According to ML-r²SCAN+U, BaNi₂In₈O₁₅ in Cmc2₁ (at a temperature of 300 K) has a 4ph percentage of the scattering rate of heat-carrying modes of 8.4. According to ML-r2SCAN, ReNi₆Ir in P4/mmm has a degree of spin polarization of the current of 13 %. According to ML-r2SCAN, NiNb3N4 in Immm has an elastic constant C66 of 161.5 GPa. According to ML-r²SCAN shifted to the HSE06 gap, BaF3 in P21/c has a RI at 589 nm (along c) of 2.10. According to ML-r2SCAN, WCo3Mn4 in I4/mmm has a cell volume per atom of 12.2 Å^3/atom. At the ML-r²SCAN with HSE06 band edges level, F substituting for O (F_O) in SeO₃ in P1̄ (at the allowed chemical potentials that minimize its formation energy) (remark: further charges may be stable) shows a defect formation energy ΔHD,q (q = +1, EF = EV) of -1.45 eV. According to ML-r2SCAN, TmRu₂Ge₂ in I4/mmm has a total DOS at the Fermi energy of 0.443 per eV per atom. According to ML-r2SCAN, Ce₆Mg₂₃C in Fm3̄m has a total DOS at the Fermi energy calculated with SOC of 0.77 per eV per atom. At the ML-r²SCAN+rVV10 shifted to the HSE06 gap level, RbPaTe₂Cl in P2₁/m shows a zero-frequency electronic birefringence Δn(0) of 0.28. At the ML-r2SCAN level, Mg₈In₆Ir₂Pd in P1̄ shows a vl of 3.87 km/s. According to ML-r²SCAN with HSE06 band edges, a native O interstitial (Oᵢ) in Li₈PtO₆ in R3̄ (remark: further charges may be stable) has a (+1/0) thermodynamic transition level below the conduction band edge of 3.69 eV. According to ML-r²SCAN+U, MgGaF₆ in P1̄ (at a temperature of 300 K) has a median lifetime of heat-carrying phonons of 3.57 ps. At the ML-r²SCAN + spin-orbit coupling level, Pb₂AsI₈ in C2/m shows a k-linear spin-splitting coefficient of the valence band of 0.0000 eV Å. According to ML-r2SCAN, YMg₆Hf in Cmmm has a T_vis of a 10 nm film of 23.5 %. According to ML-r²SCAN+rVV10, cubic NdB₆(111) deposited on rhombohedral Ba₃As₂O₈(0001) has an interface dipole potential step ΔV of 2.37 eV. At the ML-r²SCAN+U shifted to the HSE06 gap level, Ni₁₁O₁₂ in P3₁12 shows a n⊥c (λ = 589 nm) of 2.72.